BaSnB2O6 (space group R-3) / ML-HSE / clamped-ion dielectric permittivity ε(∞): 2.96
TiHgO3 (space group R-3) / ML-r2SCANh / clamped-ion dielectric permittivity ε(∞): 5.71
Pr2Cd6GaP7 (space group Pbam) / ML-r²SCAN / clamped-ion dielectric permittivity ε(∞): 12.7
Ta2Sc3CsO5F10 (space group P4_12_12) / ML-r²SCAN / clamped-ion dielectric permittivity ε(∞): 2.81
AgYSrSe3 (space group Cmcm) / ML-HSE / clamped-ion dielectric permittivity ε(∞): 6.41
Sn6ZrSe9S5 (space group Cm) / ML-r2SCAN and r2SCAN+rVV10 / clamped-ion dielectric permittivity ε(∞): 8.4
MnAlBO5 (space group P4/nmm) / ML-HSE06, on the structure from r2SCAN+U+rVV10 / clamped-ion dielectric permittivity ε(∞): 4.70
PaSr2P3 (space group Immm) / ML-r2SCAN and r2SCAN+rVV10 / clamped-ion dielectric permittivity ε(∞): 11.2
AlAcAs8O19 (space group P2) / ML-r²SCAN / clamped-ion dielectric permittivity ε(∞): 3.28
Ca6Si2O (space group P1) / ML-r²SCAN / clamped-ion dielectric permittivity ε(∞): 13.0
corundum-type Nb2Co4O9 / ML-HSE / clamped-ion dielectric permittivity ε(∞): 4.85
Bi15YO24 (space group Pm) / ML-r²SCAN / r2SCAN-calculated ε_inf: 5.73